Estimates, from a fitted model

# ML-estimated bulk modulus [GPa]; ML-estimated Debye temperature [K]; ML-estimated melting point [K]; ML-estimated elastic modulus E [gigapascals]
SrNa₄P₁₂ = 26, 314, 928, 40
Ni₂HF₃ (No. 63) = 61, 364, 766, 73
Ba0.94Ca0.06Mn2P2 = 54, 335, 1776, 90
GaNbPd = 180, 331, 1539, 200
P63/mmc Sn2Yb3 = 47, 188, 1529, 64
Ga₂Mo₃C = 200, 348, 1637, 230
Cd0.9Fe0.1Se = 52, 181, 1309, 42
LiNO₂ = 26, 359, 524, 38
Na₂VSiO₅ = 80, 544, 1468, 120
Cu₂MoO₅ = 58, 321, 1252, 71
Na₂₄Ge₁₃₆ = 57, 281, 713, 72
MgAs2F12 = 16, 251, 387, 28
K2MgH8Te2O12 = 40, 386, 865, 59
Ba₂TlBr₃Cl₂ = 24, 152, 908, 28
YCdNi₄ = 140, 341, 1477, 160
P63/mmc HfFeMo = 180, 315, 1961, 200
Cs₅Pr₂Mo₁₂S₂₀ = 41, 221, 1525, 54
Ba₂CaNi₂(BiO₄)₂ = 78, 299, 1590, 110
YV₂BS₈ = 38, 278, 1174, 44
SrPr₂Ti₈Cu₇O₂₇ = 200, 589, 1808, 250
K2Nd2TiB2O9 = 90, 419, 1570, 110
O₅FBr₃ = 16, 184, 333, 25
Na₃Co₂NbSe₆ (No. 12) = 35, 202, 1054, 41
MgSr₂ = 17, 190, 903, 21